Estimates for ideal, clean interfaces

{"compound": "R-3m Sb(0001) on P42/mnm MgF2(100)", "method": "surrogate r²SCAN+rVV10", "remark": "this method failed a lab check: work of separation", "work of interfacial separation [J m⁻²]": 0.2}
{"compound": "VRh₃(110)/TlInS₂(0001) interface", "method": "surrogate r²SCAN+rVV10", "remark": "this method failed a lab check: work of separation", "work of interfacial separation [J m⁻²]": 1.9}
{"compound": "TbZn(100)/Co₂B(211) interface", "method": "surrogate r²SCAN+rVV10", "work of interfacial separation [J m⁻²]": 3.9}
{"compound": "P63/mmc Ti(0001) on Pm-3n Nb3Pt(110)", "method": "surrogate r²SCAN+rVV10", "work of interfacial separation [J m⁻²]": 4.9}